Estimated by a model fitted to DFT

estimated r²SCAN run on SiC (P63mc), Ru migration by the vacancy mechanism, 4H, on C's site, paired with a vacancy of C, charge -2 finished: migration barrier = 4.1 eV